# Estimates from a network trained on simulations for real and hypothetical materials

Np2OF8 (012) [Immm] / ML-r²SCAN+rVV10 / surface energy per unit area 0.32 J/m2
amorphous strontium titanium oxide (Ti/(Sr+Ti) = 0.09) / ML-r²SCAN+rVV10 (remark: a learned potential made the glass) / formation energy per atom (E_form) -3.00 eV atom⁻¹
Ba6CuN2 [C2/m] / ML-HSE06 / predicted energy gap 0.00 eV
Mg3B2N4 [Pnna], B migration by the interstitial mechanism, charge: 3, path: the easiest / ML-r²SCAN on a learned potential's paths / migration energy 0.95 eV
Zr3Ag2In3 (21-30) [P-62m] / ML-r²SCAN+rVV10 / workfunction 4.20 eV
YAgF4 [Pnma] / ML-HSE06 / predicted energy gap 4.55 eV
YCrSe3 [P6322] / ML-r²SCAN, without spin-orbit coupling, averaged at 300 K, over all directions / ⟨m_h*⟩ 0.65 m0
ErBi2Au2IO6 [Ibam], antisite erbium on the bismuth sublattice, under the most favorable growth conditions for the defect / ML-r²SCAN with HSE06 band edges (remark: further charges may be stable) / defect formation enthalpy with the Fermi energy at midgap 0.66 eV